These calculated values have been blurred a little, so none is exact

formula, case, theory, remark, long-range migration barrier (in all three dimensions) [eV]
bixbyite Sc2O3, Mg in interstitial configuration in charge state +2, approximate HSE06, "1 of the search's elastic bands or relaxations gave no result, which could hide a lower path", 1.95